Estimates from a network trained on simulations.

Crystal; Symmetry; Case; Method; Remark; IP [eV]
aluminium nitride (AlN); R-3m; (11-20) surface, from the bulk band edges; ML-HSE06; -; 6.1
Al1 Ca6 N5 (10-12); P63/mcm; from the bulk band edges; ML-HSE06; -; 3.0
H1 Se2 V1 (11-20); R3m; from the bulk band edges; ML-r2SCAN+rVV10; -; 5.5
Y6Sn2Te9Se4; Fddd; (001) surface, from the bulk band edges; ML-HSE06; -; 5.5
B1 F2 (22-1); C2/c; from the bulk band edges; ML-HSE06; -; 9.0
C32H32N2; P-1; (011) surface, from the bulk band edges; ML-r²SCAN; -; 5.0
Nd1 Se2 Tl1 (001); Pm; from the bulk band edges; ML-r2SCAN+rVV10; 4f levels left out; 4.2
hafnium(IV) selenide (HfSe2); P63/mmc; (0001) surface, from the bulk band edges; ML-r2SCAN+rVV10; -; 5.9
Cl1 Cs1 F2 O4 S2 (10-1); P21/c; from the bulk band edges; ML-HSE06; -; 8.4
F5 Rb1 Th1 (10-3); P21/c; from the bulk band edges; ML-HSE06; -; 9.9
Ca1 O2 Zn1 (101); Pnma; from the bulk band edges; ML-r²SCAN; -; 4.6
KBrF4; I4/mcm; (321) surface, from the bulk band edges; ML-HSE06; -; 8.4
Li2 Pb2 Se2 Te1 (11-23); R-3m; from the bulk band edges; ML-HSE06; -; 4.7
Al2 As4 Sr3 (001); Pnma; from the bulk band edges; ML-HSE06; -; 4.0
Br3 H4 N1 Zn1 (-111); P1; from the bulk band edges; ML-HSE06; -; 7.4
C9H14BrN; P21; (102) surface, from the bulk band edges; ML-r2SCAN+rVV10; -; 5.9
indium orthoniobate (InNbO4); C2; (131) surface, from the bulk band edges; ML-r²SCAN; -; 7.7
K1 N1 O2 Sc2 (110); I4/mmm; from the bulk band edges; ML-HSE06; -; 3.6
Ni1 S2 Th1 (10-4); P21/c; from the bulk band edges; ML-r²SCAN; -; 4.3
Be1 O10 P2 Ti2 (10-2); P21/c; from the bulk band edges; ML-r²SCAN; -; 8.6
As1 Mn1 Na1 (11-24); P63/mmc; from the bulk band edges; ML-r²SCAN; -; 3.8
AgSbTe3; P21/c; (10-1) surface, from the bulk band edges; ML-r2SCAN+rVV10; -; 4.8
Ba6Mg7H26; C2/m; (001) surface, from the bulk band edges; ML-HSE06; -; 5.2
Hf1 O5 Sr3 (100); C2; from the bulk band edges; ML-HSE06; -; 4.4
Ba3 O7 Zr2 (010); Ccce; from the bulk band edges; ML-r²SCAN; -; 4.0
Mn3 O10 Sr4 (001); Cmce; from the bulk band edges; ML-r2SCAN+U; -; 6.4
Co1 Gd4 O1 S6 (10-10); P63mc; from the bulk band edges; ML-r²SCAN; -; 5.8
Sc6PuO12; R-3; (01-12) surface, from the bulk band edges; ML-HSE06; -; 6.5
TbPSe2S2; P-1; (011) surface, from the bulk band edges; ML-r2SCAN+rVV10; 4f levels left out; 6.4
actinium oxyfluoride (AcOF); P4/nmm; (001) surface, from the bulk band edges; ML-r²SCAN; -; 6.1
Cd1 Se2 Zn1 (110); I-42d; from the bulk band edges; ML-HSE06; -; 6.2
Am1 O6 Ru1 Sb1 (10-12); P-31c; from the bulk band edges; ML-HSE06; -; 6.4